A fitted model's guesses for real and hypothetical materials (not simulated directly)

When a CuZn(110) contact to SnSe2 monolayer is calculated with ML-r2SCAN+rVV10, the unrelaxed work of adhesion is 3.77 J/m2.
We ran ML-r²SCAN on ordered Li3Sb0.5As0.5 in I41/amd and found that its κL (avg., isotopically pure, 300 K, r2SCAN-BTE) is 2.54 W m⁻¹ K⁻¹.